These calculated values have been blurred a little, so none is exact.

What does approximate DFT-r2SCAN give for the binding energy (isolated defects minus complex) for (B_Al-Li_Al)[+] formed from B_Al[+] + Li_Al[0] of B on Al's site next to Li on Al's site in wurtzite AlN (P63mc) (remark: the host may rearrange around B_Al–Li_Al(+1))? about 0.86 eV.
We report the approximate DFT-r2SCAN monovacancy formation energy for iridium-vacancy-assisted migration of iridium-site tantalum in fcc Ir as about 1.2 eV.
[approximate DFT-r2SCAN] The segregation energy from bulk Si for As in place of Si at the interface of GaP on Si(001) (0.84×10¹⁴ per cm²) is about -0.2 eV.
Result for Sb for Si in the film (site 2, with 3 Ti and 2 Si as neighbours) at a contact of amorphous Ti0.33Si0.67 on Si, sample 3, approximate r2SCAN (VASP, relaxed, spin orbit: False) level, change in electron barrier height (ΔΦB,n): -0.1 eV.
